Provenance: each value below was estimated by a machine-learned model emulating the named method, and none was calculated or measured. Some random noise has been added.

This section concerns Ta2O5(100) (B-type pentoxide structure) covered first with an amount of F equivalent to 0.38 ML and then with Ru(0001) (remark: this method failed a lab check: a work of adhesion's change between two substrates), whose relaxed separation work (lower of the values for leaving the impurity on the film or on the substrate) in estimated r2SCAN+rVV10 is 1.5 J/m².
Applied to K(110) deposited over an amount of Cl equivalent to 2.00 ML on rock salt-type TiN(110) (remark: not checked against measurements), estimated r2SCAN gives the impurity-modified work of separation as 0.6 J/m2.
The relaxed film-substrate work of separation that estimated r2SCAN assigns to the Cu(111)/HfGeO4(001) (scheelite structure) junction incorporating Cl at an areal density of 9.9 nm^-2 (remark: not checked against measurements) is 0.0 J/m².
Evaluating the work of separation after relaxation for Bi(0001) on fluorite-type CoSi2(110) with C at 2.5 atoms per nm² between them (remark: not checked against measurements) with estimated r2SCAN gives 0.67 J/m².
For Co(0001) deposited over 1.3e15 atoms/cm² of B on delafossite-type PdCoO2(01-12) (remark: not checked against measurements), we find the estimated r2SCAN work of separation (relaxed, with the impurity staying on whichever surface gives the lower energy) to be 3.02 J/m².
Applied to LiF(110) (rock salt structure) covered first with 9.0e14 atoms/cm² of B and then with Cu(111) (remark: this method failed a lab check: a work of adhesion's change between two substrates), estimated r2SCAN+rVV10 gives the work of separation after relaxation as 0.50 J/m2.
The estimated r2SCAN+rVV10 result for the film-substrate work of separation (including relaxation, with the impurity remaining on the surface where it is more stable) of TiN(001) on Zr-ended orthorhombic perovskite-type SrZrO3(010) with 1.3e15 B atoms per square centimetre trapped beneath the film (remark: this method failed a lab check: a work of adhesion's change between two substrates) is 1.68 J/m2.
Going by estimated r2SCAN, the relaxed separation work for a film of Pt(111) on baddeleyite-type HfO2(001) with 0.87 ML of B at the interface (remark: not checked against measurements) should be about 1.5 J/m2.
For Cr(110) in contact with Pb-ended PbTiO3(100) (tetragonal perovskite structure) across an interface containing 11.2 atoms of F per square nanometre (remark: not checked against measurements), the estimated r2SCAN relaxed separation work is 0.4 J/m2.
Going by estimated r2SCAN, the work of separation for the Re(0001)/wolframite-type MgWO4(-111) interface with an amount of F equivalent to 0.84 ML (remark: not checked against measurements) should be 0.4 J/m2.
Estimated r2SCAN+rVV10 predicts the relaxed interfacial work of separation for the Al(001)-on-Al2O3(0001) (corundum structure) interface carrying 3/4 ML of C (remark: this method failed a lab check: a work of adhesion's change between two substrates) to be about 0.77 J/m2.
